Learned estimates of DFT results for known or invented materials:

Q: What does ML-r²SCAN+rVV10 give for kagome CoSn (10$\bar{1}$0) on a β-SiB$_{3}$ (010) substrate (remark: this method failed a lab check)?
A: The interface separation energy is 2.99 J/m^2.

Task: estimate the ML-r²SCAN with hybrid band edges result for amorphous Ti0.6Sc0.4O1.31N0.33 on Ge7Sn (remark: a learned potential made the glass; this method failed a lab check).
Answer: conduction band offset (barrier for electrons) 1.59 eV

Task: estimate the ML-r²SCAN+rVV10 result for the interface between Ag (001) and TaB (101) (remark: this method failed a lab check).
Answer: work of interfacial separation per unit area 2.49 J/m^2

Q: What does ML-r²SCAN+rVV10 give for amorphous Te81Y16Sr3 oxide (remark: a learned potential made the glass)?
A: The density is 5.42 g cm⁻³.